Estimates for ideal, clean interfaces

surrogate r²SCAN+rVV10 run on tetragonal ThOS(001)/tetragonal ZnGeAs2(100) finished: work of separation = 0.76 J/m²
surrogate r²SCAN+rVV10 run on orthorhombic Nb2B3(111)/face-centered cubic Ni(111) finished: work of separation = 3.91 J/m²
surrogate r²SCAN+rVV10 run on Ag(001) deposited on SrF2(110) (remark: this method failed a lab check: a work of adhesion's change between two substrates) finished: work of separation = 0.46 J/m²
surrogate r²SCAN+rVV10 run on I4/mcm Co2B(101) on P-3m1 ZrS2(0001) (remark: this method failed a lab check: work of separation) finished: work of separation = 1.32 J/m²
surrogate r²SCAN+rVV10 run on monoclinic Zn3Mo2O9(001)/orthorhombic Ag2BaSnSe4(001) finished: work of separation = 1.11 J/m²
surrogate r²SCAN+rVV10 run on body-centered cubic Li(110)/rhombohedral KYS2(10-14) (remark: this method failed a lab check: work of separation) finished: work of separation = 0.55 J/m²
surrogate r²SCAN+rVV10 run on P4/nmm SnO(001) on I-42m Ag2ZnSnS4(001) finished: work of separation = 0.64 J/m²
surrogate r²SCAN+rVV10 run on hexagonal Mg(10-10)/orthorhombic CaSc2O4(100) (remark: this method failed a lab check: work of separation) finished: work of separation = 0.87 J/m²